These calculated values have been blurred a little, so none is exact

* baddeleyite-type HfO2, pair made of a C dopant on an O site and a C dopant on an O site: approximate HSE06 (remark: a level of C_O–C_O may be missing) binding energy (positive if they attract) (C_O(-1) + C_O(-1) → C_O–C_O(-2)) 2.79 eV
* wurtzite GaN (P6_3mc, no. 186), pair made of a Cd dopant on a Ga site and the Ga vacancy: approximate HSE06 (remark: Cd_Ga–v_Ga can rearrange into a lower defect) binding energy (positive if they attract) (Cd_Ga(-1) + v_Ga(-2) → Cd_Ga–v_Ga(-3)) -0.76 eV